NiZnLa2S6 (Ama2, orthorhombic) was studied in ML-HSE06, where its estimated band gap equals 1.1 eV.

Be3SiPS2Cl3 (Fmm2, orthorhombic) was studied in ML-HSE06, where its estimated band gap equals 4.0 eV.

AlInAg2Te4 (I-42m, tetragonal) was studied in ML-HSE06, where its estimated band gap equals 1.0 eV.

PuTlF6 (R-3, rhombohedral) was studied in ML-HSE06, where its estimated band gap equals 3.0 eV.